Approximate values from a learned model for materials that may not exist (not simulated directly):

Compound	Symmetry	System	Method	Remark	Result
MoS3Ti	P21/m	-	ML-HSE06 hybrid DFT	-	predicted band gap 0.00 eV
CaAlTaO5	C2/c	(100) surface, from the bulk band edges	ML-r2SCAN meta-GGA	-	ionization potential 7.20 eV
Pn-3m SiC2N4(111) on Immm LiC(101)	-	-	ML-r2SCAN+rVV10 with HSE06 band edges	-	valence offset (film less substrate) 0.37 eV
Bi5O3Rh15S2	Pm-3m	(2 2 1) slab	ML-r2SCAN meta-GGA	-	work function 4.46 eV
Fe16MgRu	I4/mmm	(0 0 1) slab	ML-r2SCAN meta-GGA	-	work function 3.44 eV
AlFeY4	F-43m	Al–Fe exchange defect, charge: 0	ML-r2SCAN meta-GGA	-	energy to exchange two nearby atoms 0.46 eV
amorphous Sn26Ga25In25P24 oxide	-	-	ML-r2SCAN+rVV10	a learned potential made the glass	formation energy -2.03 eV/atom
AsMoO4	P21/c	(0 2 1) slab	ML-RPBE	-	adsorption energy of O by RPBE 0.15 eV
NaPdBr4	P21/c	(10-1) surface	ML-r2SCAN+rVV10	-	ionization potential 6.75 eV
Pnnm FeAs2(010) on I-42d CuInSe2(101), fit 2	-	-	ML-r2SCAN+rVV10 with HSE06 band edges	-	valence offset (film less substrate) -0.23 eV
IrPZr	Pnma	P_i diffusion, path: the easiest	ML-r2SCAN on a learned potential's paths	-	migration barrier 1.52 eV
CaIn2Se4	Cmcm	(0 1 1) slab, from the bulk band edges	ML-r2SCAN+rVV10	-	ionization potential 6.26 eV
monolayer WSi2N4 on TiSe2	-	-	ML-r2SCAN+rVV10 with HSE06 band edges	this method failed a lab check	electron barrier 2.32 eV
amorphous Pb50Te26Ba24 oxide	-	-	ML-r2SCAN+rVV10	a learned potential made the glass	Young's modulus 29.2 GPa
amorphous Si–Zr–Ba–O–N (27.8 at.% Si, 4.3 at.% Zr, 4 at.% Ba, 55.6 at.% O and 8.3 at.% N)	-	-	ML-r2SCAN meta-GGA	a learned potential made the glass	static dielectric constant 7.13
cubic SrN2O6(110) on tetragonal MgAs4(100)	-	-	ML-r2SCAN+rVV10 with HSE06 band edges	-	valence offset (film less substrate) -4.44 eV